Surrogate-model predictions

Crystal; Symmetry; System; Theory; Remark; Result
h-BN; P63/mmc; Hf-Si pair (Hf_B–Si_B); estimated DFT-HSE06; shallow levels aren't counted; ε(0/+) − Ev 2.89 eV
AlN; P63mc; As migration by the interstitial mechanism, wurtzite, charge +1; estimated DFT-r2SCAN; -; migration barrier 1.13 eV
4H-SiC; P63mc; Si-Co pair (Si_C–Co_i); estimated DFT-HSE06; shallow levels aren't counted; ε(+/2+) − Ev 0.96 eV
α-quartz GeO2; P3121; Ti-Ti pair (Ti_Ge–Ti_Ge); surrogate DFT-HSE06; -; association energy (neutral defects, > 0 is attractive) 0.04 eV